Values estimated by a neural network for possibly hypothetical materials (not calculations).

When Mg3Al7BO15 (Pmma) is calculated with ML-hybrid DFT (HSE06), the predicted energy band gap is 6.73 eV. When BiSe2Br4 (Pmn21) is calculated with ML-hybrid DFT (HSE06), the predicted energy band gap is 1.97 eV. When Zr2SbON3 (Ibam) is calculated with ML-hybrid DFT (HSE06), the predicted energy band gap is 1.00 eV. When ordered Mg0.5Hg0.5PaSbSe5 (C2/m) is calculated with ML-hybrid DFT (HSE06), the predicted energy band gap is 1.55 eV. When USiS (P4/nmm) is calculated with ML-hybrid DFT (HSE06), the predicted energy band gap is 0.00 eV. We ran ML-hybrid DFT (HSE06) on Bi2CuSnS5 (Cmc21) and found that its predicted energy band gap is 0.00 eV. When Hg3BeS4 (P-43m) is calculated with ML-G0W0 with spin-orbit coupling, the predicted energy band gap is 1.36 eV. When Mg2Hf7O16 (R-3) is calculated with ML-hybrid DFT (HSE06), the predicted energy band gap is 6.10 eV. When YbTl2GaMoF11 (P-1) is calculated with ML-hybrid DFT (HSE06), the predicted energy band gap is 2.37 eV. When GdCdPO (P4/nmm) is calculated with ML-GW (G0W0 from r²SCAN), the predicted energy band gap is 2.18 eV. When PbAg2BS4 (I-42m) is calculated with ML-hybrid DFT (HSE06), the predicted energy band gap is 0.00 eV. We ran ML-hybrid DFT (HSE06) on RuSn2Fe4As4 (Pm) and found that its predicted energy band gap is 0.00 eV. We ran ML-hybrid DFT (HSE06) on Li2CeSe3 (C2/m) and found that its predicted energy band gap is 1.85 eV. We ran ML-hybrid DFT (HSE06) on K4InI5 (R-3m) and found that its predicted energy band gap is 3.56 eV. We ran ML-hybrid DFT (HSE06) on TiGe2SeS3 (P1) and found that its predicted energy band gap is 0.89 eV. When Ca6Cu6BiP5 (P-62m) is calculated with ML-hybrid DFT (HSE06), the predicted energy band gap is 0.00 eV. When BaCa2SeO6(O2) (P2/m) is calculated with ML-hybrid DFT (HSE06), the predicted energy band gap is 3.82 eV. We ran ML-hybrid DFT (HSE06) on ordered Cs2Te1.5S1.5 (C2) and found that its predicted energy band gap is 1.68 eV. When BaAl2Cl8 (P2/c) is calculated with ML-hybrid DFT (HSE06), the predicted energy band gap is 6.87 eV. We ran ML-hybrid DFT (HSE06) on Sc(O2)(OH)·3H2O (Cm) and found that its predicted energy band gap is 6.24 eV. We ran ML-hybrid DFT (HSE06) on LiCa2CuS3 (R3m) and found that its predicted energy band gap is 2.79 eV. When Rb3Cu3As2 (R-3m) is calculated with ML-hybrid DFT (HSE06), the predicted energy band gap is 2.03 eV. When Y6PtSe4 (Cmcm) is calculated with ML-hybrid DFT (HSE06), the predicted energy band gap is 0.00 eV. When Ca2MnAsO6 (Pbca) is calculated with ML-hybrid DFT (HSE06), the predicted energy band gap is 2.58 eV.